compound & space group & system & functional & result \\
\hline
SrY2Te8Se2 & P-4m2, tetragonal & neutral vacancy on the Te sublattice, Te-rich chemical potentials & ML-r2SCAN+rVV10 & formation energy 0.13 eV \\
CaMgZn2Te4 & I-42m, tetragonal & - & ML-r2SCAN & electronic contribution to the dielectric constant from r2SCAN 6.06 \\